Formula & Symmetry & System & Method & Remark & Result \\
\hline
Ga1 Pb3 Ti2 & P-4m2, no. 115 & one gallium and one titanium atom with their lattice sites swapped, charge: 0 & ML-r2SCAN & - & energy to exchange two nearby atoms 1.17 eV \\
junction between CaxPb1−xZrO3 (x = 0.5) and Ba0.5Ca0.5Zr0.75Ge0.25O3, pseudomorphic on Ba0.5Sr0.5Zr0.75Hf0.25O3(001) & - & - & an ML model of a dielectric-dependent hybrid + spin-orbit coupling & this method failed a lab check & electron barrier from the first layer into the second -0.05 eV \\
Al2 Ni3 Ti3 & P-6m2, no. 187 & - & ML-r2SCAN & - & bulk modulus 154 GPa \\
amorphous Ge0.13Si0.69As0.18 & - & - & ML-HSE06 & a learned potential made the glass & estimated gap without tail states 1.97 eV \\
C12H12Ta4O4Ni & P-1 & - & ML-r2SCAN+rVV10 & - & shear modulus 12.9 GPa \\
junction between β-Ga2O3 and β-Al1.25In0.5Ga0.25O3, pseudomorphic on β-In0.25Ga1.75O3(001) & - & - & an ML model of a dielectric-dependent hybrid + spin-orbit coupling & this method failed a lab check & hole barrier from the first layer into the second 0.20 eV \\
Al1 O5 P1 Zn1 & P21/c, no. 14 & - & ML-HSE06 & - & electronic permittivity 2.51 \\
amorphous SiAlSrMgOxNy (Si:Al:Sr:Mg = 49:34:11:6, O:N = 88:12) & - & - & ML-r2SCAN & a learned potential made the glass & estimated gap with tail states 3.73 eV \\
Ge1 Na3 Te3 & P21/c, no. 14 & - & ML-r2SCANh & - & static dielectric constant 11.9 \\
stack of two KF(H2O)2 monolayers & - & - & ML-r2SCAN+rVV10 & this method failed a lab check & work of separation 0.563 J/m² \\
Ga1 Se3 V1 & Pnma, no. 62 & Ga on the vanadium site & ML-DD-RSH-CAM & further charges may be stable & transition level above valence band (0/-1) 1.53 eV \\
nickel germanide (011) [Pnma] on cadmium telluride (100) [F-43m] & - & - & ML-r2SCAN+rVV10 with HSE06 band edges & this method failed a lab check & electron barrier 0.47 eV \\
O20 Pd6 Pt1 S4(010) surface & P-1, no. 2 & - & an ML model of the study of adsorption in HSE06 (starting from r2SCAN's structures) & - & adsorption energy of OH by HSE06 1.36 eV \\
Au1 Ba1 Sb1(211) surface & I41md, no. 109 & - & ML-r2SCAN+rVV10 & - & surface energy 0.70 J/m² \\
Ba1 Br1 Cl1(201) surface & Pnma, no. 62 & - & ML-r2SCAN+rVV10 & - & surface energy 0.41 J/m² \\
Al2 O4 P1 Se3 Tm1 & R-3m, no. 166 & - & ML-r2SCAN & - & hole mass 0.99 m_e \\
F1 Ni2 Se4 & Cmcm, no. 63 & - & ML-r2SCAN+rVV10 & - & estimated band gap 0.00 eV \\
As1 Be8 Ge1 P4 & P1, no. 1 & - & ML-r2SCAN & - & formation energy -0.21 eV per atom \\
MgMo9O24 & R3 & - & ML-r2SCAN+U & - & estimated band gap 1.81 eV \\
junction between InxGa1−xAs (x = 0.875) and InxAl1−xSb (x = 0.125), pseudomorphic on GaSb(110) & - & - & ML-HSE06 + spin-orbit coupling & this method failed a lab check & hole barrier from the first layer into the second -0.32 eV \\
Al3 In1 Te6 & P31, no. 144 & - & ML-r2SCAN+rVV10 & - & mean lattice thermal conductivity with one isotope of each element at 300 K by the Boltzmann equation in r2SCAN 2.05 W/(m K) \\
a-HfO2 with a crystalline TiYC2 metal gate, with 4.5 O/nm² at the interface & - & - & ML-r2SCAN & a learned potential made the glass & unrelaxed work of separation 3.60 J/m² \\
K2Na3SiP3 & Pnma & - & ML-r2SCAN+rVV10 & - & estimated band gap 1.45 eV \\
a-Al2O3 with a crystalline barium sulfide metal gate, with 4.5 O/nm² at the interface & - & - & ML-r2SCAN & a learned potential made the glass & unrelaxed work of separation 2.61 J/m² \\